# Neural-network predictions for known or invented materials

We ran ML-r2SCAN+rVV10 on Cmcm KCuO2(010) on I-42d CuPN2(101) and found that its smallest cross-interface atomic separation is 1.92 Å.

When MgIrAuBi (space group Pmmm) is calculated with ML-r2SCAN meta-GGA, the ρλ is 13.1 ×10⁻¹⁶ Ω m².

When monoclinic Sn3CdTi3H6N8O4 (space group P2_1) is calculated with ML-r2SCAN+rVV10 shifted to the HSE06 gap, the Δn at 589 nm is 0.119.

When tetragonal Ga4Rh3IrY2 (space group P-4m2) is calculated with ML-r2SCAN meta-GGA (remark: probably metallic, and in good metals electrons carry most of the heat), the minimum phonon thermal conductivity is 0.685 W m⁻¹ K⁻¹.

We ran ML-r2SCAN meta-GGA on tetragonal ordered Hf2.5Ti0.5Pd2 (space group P4/mmm) and found that its abs. cross section per particle volume (small sphere in water, 700–1350 nm) is 4.50 μm²/μm³.

When orthorhombic ordered Hf3Te0.5S0.5 (space group Cmce) is calculated with ML-r2SCAN meta-GGA, the spectral reflectance R(λ) at 633 nm is 53.0 %.

We ran ML-r2SCAN+rVV10 with HSE06 band edges on a Ga-for-Ge substitution in monoclinic BaGeSnS4 (space group P2_1/m) (in the growth regime where the defect forms most readily) (remark: further charges may be stable) and found that its charge-state -1 formation energy (E_F at the VB maximum) is 1.64 eV.

We ran ML-r2SCAN meta-GGA on tetragonal WPt2InZr3Ac (space group P-42m) and found that its imaginary dielectric function ε_2 (interband only) at 0.5 eV is 52.

We ran ML-r2SCAN+rVV10 on rhombohedral TmRbSe2 (space group R-3m) and found that its valence-band separation E_v1 − E_v2 is 0.000 eV.

We ran ML-r2SCAN shifted to the HSE06 gap + SOC on monoclinic Cu2PbCs2Cl6 (space group C2/m) and found that its RI (long-wavelength limit) is 1.88.

When orthorhombic ordered LaTa0.5Nb0.5O4 (space group P2_12_12_1) is calculated with ML-r2SCAN shifted to the HSE06 gap, the direct absorption edge (α = 10 μm⁻¹) is 5.54 eV.

We ran ML-r2SCAN + SOC on tetragonal BaTa2O11P2 (space group P4/nmm) and found that its valence-band spin-splitting strength α_v is 0.0000 eV Å.